Estimated by a model fitted to DFT

Compound  Theory  Remark  Result
ZrSi(001)/Sr₄P₂O(101) interface  ML-r²SCAN+rVV10  this method failed a lab check: work of separation  work of separation (WoS) 1.2 J m-2
Li₂Te(111)/PbTe(111) interface  ML-r²SCAN+rVV10  -  work of separation (WoS) 0.52 J m-2
I41/a AgTcO4(001) on I4/mmm Sr2ZnN2(001)  ML-r²SCAN+rVV10  -  work of separation (WoS) 1.1 J m-2
P63/mmc TaS2(0001) on P-6m2 WC(10-10)  ML-r²SCAN+rVV10  -  work of separation (WoS) 0.62 J m-2
PtSe₂(0001)/Sc₃InN(110) interface  ML-r²SCAN+rVV10  -  work of separation (WoS) 1.77 J m-2
NdHg(111)/Au(100) interface  ML-r²SCAN+rVV10  -  work of separation (WoS) 2.54 J m-2
Nb(110) in contact with α-silicon nitride-type Si₃N₄(0001)  ML-r²SCAN+rVV10  this method failed its lab check  interfacial cleavage energy 2.99 J m-2
Th(111)/ThSiO₄(100) interface  ML-r²SCAN+rVV10  this method failed a lab check: work of separation  work of separation (WoS) 1.49 J m-2
Fe₃O₄(100)/Sr₂Nb₂O₇(010) interface  ML-r²SCAN+rVV10  this method failed a lab check: work of separation  work of separation (WoS) 1.13 J m-2
Pnma LaRhO3(110) on R-3c InF3(01-12)  ML-r²SCAN+rVV10  -  work of separation (WoS) 1.3 J m-2
Ta₅Si₃(110)/PdCu₃(110) interface  ML-r²SCAN+rVV10  -  work of separation (WoS) 4.59 J m-2
TiGe₂(010)/cubic CdSe(111)A interface  ML-r²SCAN+rVV10  this method failed a lab check: work of separation  work of separation (WoS) 1.1 J m-2